Machine-learning estimates for real and hypothetical materials (not calculations)

[ML-DFT-r2SCAN] Sr5Ca5Ni4Bi2O20 (space group R3m): predicted bandgap = 0.00 eV
[ML-DFT-r2SCAN] RhMn3Hf12 (space group P4/mmm): predicted bandgap = 0.00 eV